Estimated by a model fitted to DFT

When a pair made of a Cu-for-Sn substitution and an Y-for-Sn substitution in rutile tin(IV) oxide is calculated with surrogate HSE06, the binding energy Eb (positive if bound) for (Cu_Sn-Y_Sn)⁻ from Cu_Sn⁰ + Y_Sn⁻ is 0.89 eV.
When a pair made of a Be-for-In substitution and a Sr-for-In substitution in c-diindium trioxide is calculated with ML-estimated HSE06, the binding energy Eb (positive if bound) for (Be_In-Sr_In)⁻ from Be_In⁰ + Sr_In⁻ is 0.66 eV.
When a pair made of a C-for-N substitution and a Nb-for-Si substitution in beta-trisilicon tetranitride (P6₃/m, no. 176) is calculated with ML-estimated HSE06, the binding energy Eb (positive if bound) for (C_N-Nb_Si)⁰ from C_N⁻ + Nb_Si⁺ is 1.23 eV.
We ran surrogate HSE06 on a pair made of a Be-for-Hf substitution and a Sc-for-Hf substitution in ordered Hf₀.₅Zr₀.₅O₂ (Pc, no. 7) (modeled as an ordered alloy) and found that its binding energy Eb (positive if bound) for (Be_Hf-Sc_Hf)⁻ from Be_Hf⁰ + Sc_Hf⁻ is 0.86 eV.
When a pair made of a Ge-for-Zr substitution and a Sn-for-Zr substitution in monoclinic zirconium(IV) oxide is calculated with surrogate HSE06, the binding energy Eb (positive if bound) for Fermi level at the conduction band minimum is -0.37 eV.
When a pair made of a Si-for-As substitution and a Sn-for-B substitution in cubic boron monoarsenide (F4̄3m, no. 216) is calculated with ML-HSE06, the binding energy Eb (positive if bound) for (Si_As-Sn_B)⁰ from Si_As⁻ + Sn_B⁺ is 0.69 eV.
We ran ML-predicted HSE06 on a pair made of antisite In on the P sublattice and an interstitial vanadium atom in InP (indium monophosphide) and found that its binding energy Eb (positive if bound) for Fermi level in the middle of the gap is 1.65 eV.
We ran ML-predicted HSE06 on Bi on Ge's site next to interstitial Li in diamond-cubic Ge (Fd-3m) and found that its binding energy Eb (positive if bound) for Fermi level at the conduction band minimum is 0.06 eV.